A fitted model's guesses for materials that may not exist (not first-principles results)

crystal, symmetry, system, theory, remark, result
AgCuHgSiSe4, I-4, interstitial H, ML-DFT-HSE06, further charges may be stable, (+/0) defect level above the top of the valence band 0.8 eV
Th₃BiS₂ (010) surface, Cmmm, -, ML-DFT-r2SCAN, -, E_vac − EF 2.8 eV
PaRu2In, Fm-3m, -, ML-DFT-r2SCAN, -, average linear thermal expansion coefficient at 300 K 10 10⁻⁶/K
Ra8H22I6N2Pb, P21/c, -, ML-r2SCAN+rVV10, -, mh* 1.7 mₑ
glassy Zr19.2Ti8.1Ta5.2O67.5, -, -, ML-DFT-r2SCAN, a learned potential made the glass, low-frequency dielectric constant 24
"Ga₀.₆₈₇₅In₀.₃₁₂₅Sb/Al₀.₄₃₇₅In₀.₅₆₂₅As interface, (001) orientation, at the in-plane lattice constant of InP", -, -, ML-HSE06 + SOC, this method failed a lab check, electron barrier from In₀.₃₁₂₅Ga₀.₆₈₇₅Sb into In₀.₅₆₂₅Al₀.₄₃₇₅As -0.3 eV
amorphous Si₀.₅₈Sr₀.₁₉Al₀.₁₉Ti₀.₀₄O₀.₉₆₇N₀.₄₉₈, -, -, ML-DFT-HSE06, a learned potential made the glass, predicted electronic gap counting tail states 3.7 eV
amorphous (TiO₂)₀.₆₄(HfO₂)₀.₃₆, -, -, ML-r2SCAN with HSE06's shift, a learned potential made the glass; this method failed a lab check, predicted optical gap E_opt from Tauc extrapolation 4.1 eV
LaSnBi₃S₂O₇, P-1, -, ML-DFT-r2SCAN, -, modulus of rigidity 28 GPa
ZnPdF₆, R-3, H in an interstitial position (Hᵢ), ML-r2SCAN with HSE06 band edges, further charges may be stable, (0/-) defect level above the top of the valence band 3.5 eV
double perovskite Ca₂AlNbO₆, -, H in an interstitial position (Hᵢ), "an ML model of the study of a defect (r2SCAN, against HSE06's band edges)", further charges may be stable, "formation energy of the defect with the Fermi level at mid-gap, under growth conditions that favour it 0.8 eV"
CaNi₃Sb₂, P-1, -, ML-DFT-r2SCAN, -, compression modulus 92 GPa
"AlAs/In₀.₃₇₅Al₀.₅Ga₀.₁₂₅As interface, (001) orientation, at the in-plane lattice constant of InP", -, -, ML-HSE06 + SOC, this method failed a lab check, electron barrier from AlAs into In₀.₃₇₅Al₀.₅Ga₀.₁₂₅As -0.1 eV
CuInTeS, Cc, temperature: 300, ML-r2SCAN+rVV10, -, "average lattice thermal conductivity κL at 300 K without isotope scattering (Boltzmann transport equation, r2SCAN) 7 W/mK"
BaYbS₂ (11-20) surface, R-3m, -, ML-r2SCAN+rVV10, -, E_vac − EF 2.1 eV
CdZn₂S₃, Cc, In substitutional on Cd (In_Cd), ML-DFT-HSE06, further charges may be stable, (+/0) defect level above the top of the valence band 2.8 eV